Estimated by a model fitted to DFT

cubic Pt(100)/tetragonal MgSiAs2(110) stack by ML-r2SCAN+rVV10 (remark: this method failed a lab check: work of separation) -> work of separation 3.55 J m-2
Pm-3m FeCo(110) on Pmn21 Cu2MgSiS4(010) by ML-r2SCAN+rVV10 (remark: this method failed a lab check: work of separation) -> work of separation 1.58 J m-2
cubic Ir2P(100)/W(111) (Im-3m) stack by ML-r2SCAN+rVV10 -> work of separation 5.94 J m-2
hexagonal Mg(0001)/cubic AlSb(111)B stack by ML-r2SCAN+rVV10 (remark: this method failed a lab check: work of separation) -> work of separation 0.89 J m-2
hexagonal MoN(10-11)/rhombohedral SnSb2Te4(0001) stack by ML-r2SCAN+rVV10 (remark: this method failed a lab check: work of separation) -> work of separation 1.37 J m-2
hexagonal Zr5Si3(10-11)/orthorhombic NiGe(101) stack by ML-r2SCAN+rVV10 -> work of separation 3.37 J m-2
rhombohedral NaTmS2(10-14)/tetragonal AlInP2(001) [zincblende (100)] stack by ML-r2SCAN+rVV10 -> work of separation 0.88 J m-2
Ir(111) on TiSi2(111) (C49 structure) by ML-r2SCAN+rVV10 (remark: this method has passed no lab check, and failed one on pairs that react) -> work of separation 4.2 J m-2